Approximate values from a learned model (not first-principles results):

ML-r²SCAN gives Lu3Hf2Zr6Mn8Al [#65] a formation enthalpy of -0.08 eV/atom. ML-r2SCAN+rVV10 predicts that a (0001)-oriented surface of Pd3Ge2S8 [#164] (from the bulk band edges) has an ionization energy of 6.37 eV. ML-r²SCAN gives a neutral lattice vacancy (V_Ca) in Ca [#194] (Ca-rich growth conditions) a formation energy E_f of 1.15 eV. ML-r²SCAN gives Sc5Co2Rh [#140] a formation enthalpy of -0.37 eV/atom. ML-r²SCAN gives a neutral platinum monovacancy (V_Pt) in TbPt2As [#5] (Pt-rich growth conditions) a formation energy E_f of 1.06 eV. ML-r2SCAN+rVV10 with HSE06 band edges gives MgCl2(0001) [P-3m1] on a CuInS2(110) [I-42d] substrate a ΔEv (film relative to the substrate) of -3.30 eV. ML-r2SCAN with HSE06 band edges gives ScIr on diamond(110) (remark: this method failed a lab check) a Schottky barrier to the conduction band of 4.29 eV. ML-r²SCAN gives a dilute Hf solute in Sn [I4/mmm] an E_sol relative to the pure solute element of 0.63 eV. ML-r2SCAN+rVV10 with HSE06 band edges gives AuBr(001) [P42/ncm] on a RbDyO2(10-14) [R-3m] substrate, lattice match 2 (remark: 4f levels left out) a ΔEv (film relative to the substrate) of -0.46 eV. ML-r2SCAN+U predicts that V2Cu5Sb6O6F38 [P-1] has a me* of 29 m0. ML-r²SCAN predicts that a neutral iron monovacancy (V_Fe) in Fe6Sn2Cu [#12] (Fe-rich growth conditions) has a formation energy E_f of 0.74 eV. ML-r²SCAN gives a (001)-oriented surface of Hg3BeS4 [#121] an ionization energy of 5.75 eV.